Crystal & Symmetry & Case & Theory & Remark & Result \\
\hline
Sr$_4$ZnH$_3$Cl$_{13}$ & #166 & - & ML-HSE & - & predicted band gap 5.83 eV \\
CaZrN$_2$ & #166 & native zirconium interstitial, at the allowed chemical potentials that minimize its formation energy & ML-r2SCAN with HSE06 band edges & further charges may be stable & E$_{form}$ (E$_F$ at midgap) 3.79 eV \\
amorphous Mg-P-Y (36 at.% P and 27 at.% Y, balance Mg) & - & - & ML-r2SCAN+rVV10 & a learned potential made the glass & formation energy per atom -0.86 eV atom⁻¹ \\
La$_4$NiCu$_3$ & #6 & - & ML-r²SCAN & - & free-carrier plasma frequency 2.75 eV \\